Estimated by a model fitted to DFT

rutile RuO2(100)/cubic ScB12(110) interface | ML-estimated r2SCAN+rVV10 | work of separation 4.62 J/m²
hexagonal ZrB2(11-20)/cubic Ca(100) interface | ML-estimated r2SCAN+rVV10 | work of separation 2.35 J/m²
I-4 Ni3P(100) on P-6m2 WC(10-10) | ML-estimated r2SCAN+rVV10 | work of separation 3.48 J/m²
Pmmn TaNi3(010) on I4/mmm Cs2HgO2(101) | ML-estimated r2SCAN+rVV10 (remark: this method failed a lab check: work of separation) | work of separation 1.27 J/m²
hexagonal MoC(11-20)/Ruddlesden-Popper Ca3Ti2O7(110) interface | ML-estimated r2SCAN+rVV10 (remark: this method failed a lab check: work of separation) | work of separation 1.47 J/m²
rhombohedral Ga2O3(0001)/trigonal MgBe2N2(0001) interface | ML-estimated r2SCAN+rVV10 | work of separation 2.6 J/m²
Fm-3m Ir(111) on F-43m BeTe(111)A | ML-estimated r2SCAN+rVV10 (remark: this method failed a lab check: work of separation) | work of separation 2.15 J/m²
fcc Al(110)/tetragonal Pb2ZrTiO6(100) [perovskite (110)] interface | ML-estimated r2SCAN+rVV10 (remark: this method failed a lab check: work of separation) | work of separation 1.74 J/m²